However they are worded, all statements below give machine-learned estimates of the named method's results, not calculations or measurements. Some random noise has been added.

Estimated pair dissociation energy (energy needed to split the neutral pair into isolated neutral defects) for interstitial Pt with Y substituting for Cd as its nearest neighbour in zinc-blende CdTe (surrogate HSE06): 1.2 eV.
In the surrogate HSE06 description of a single N vacancy immediately neighbouring an extra Fe atom between lattice sites in orthorhombic Si2N2O (remark: all defects neutral), the defect-defect binding energy is 5.0 eV.
The surrogate HSE06 result for the neutral complex binding energy of SnO2 (P42/mnm) containing the N interstitial and Pt at an interstitial site as nearest neighbours is 3.36 eV.
What does surrogate HSE06 give for the pairing energy (isolated neutral defects minus neutral pair, positive if bound) of one Sc atom in an interstitial position and an interstitial S atom side by side in C? 5.8 eV.
Estimated pair stabilization energy (energy saved by combining two neutral defects into a neutral complex) for substitutional Cl on the S site and the P-on-Zn substitution on neighbouring sites in zinc-blende ZnS (surrogate HSE06): about 1.8 eV.
The surrogate HSE06 functional places the pair dissociation energy (energy needed to split the neutral pair into isolated neutral defects) for the Y_Be substitutional defect with the S_O substitutional defect as its nearest neighbour in wurtzite BeO at -1.0 eV.
